Within ML-r2SCAN+rVV10 with HSE06 band edges, the Td-WTe2–HfS2 monolayer interface (remark: this method failed a lab check) is found to have a φBn of 0.24 eV. the VTe2–BiOCl monolayer interface was studied in ML-r2SCAN+rVV10 with HSE06 band edges (remark: this method failed a lab check), where its φBn equals 0.18 eV. Within ML-r2SCAN+rVV10 with HSE06 band edges, the HfN(100)–h-BN monolayer interface (remark: this method failed a lab check) is found to have a φBn of 0.75 eV. Within ML-r2SCAN+rVV10 with HSE06 band edges, monolayer MoSSe (S side down) on As(0001) (remark: this method failed a lab check) is found to have a φBn of 0.17 eV. the Ir(110)–arsenene monolayer interface was studied in ML-r2SCAN+rVV10 with HSE06 band edges (remark: this method failed a lab check), where its φBn equals 0.93 eV. the Ag(110)–ZrNCl monolayer interface was studied in ML-r2SCAN+rVV10 with HSE06 band edges (remark: this method failed a lab check), where its φBn equals 0.08 eV. Within ML-r2SCAN+rVV10 with HSE06 band edges, the Ag(111)–WSSe monolayer (Se side down) interface (remark: this method failed a lab check) is found to have a φBn of 0.70 eV. the Nb(110)–MoS2 monolayer interface was studied in ML-r2SCAN+rVV10 with HSE06 band edges (remark: this method failed a lab check), where its φBn equals 0.80 eV. the NiAl(110)–WS2 monolayer interface was studied in ML-r2SCAN+rVV10 with HSE06 band edges (remark: this method failed a lab check), where its φBn equals 0.68 eV. Within ML-r2SCAN+rVV10 with HSE06 band edges, monolayer WSSe (Se side down) on Ru(10-10) (remark: this method failed a lab check) is found to have a φBn of 1.00 eV. the Co(10-10)–Bi2Te3 monolayer interface was studied in ML-r2SCAN+rVV10 with HSE06 band edges (remark: this method failed a lab check), where its φBn equals -0.70 eV. the PdBi2–phosphorene monolayer interface was studied in ML-r2SCAN+rVV10 with HSE06 band edges (remark: this method failed a lab check), where its φBn equals 0.33 eV.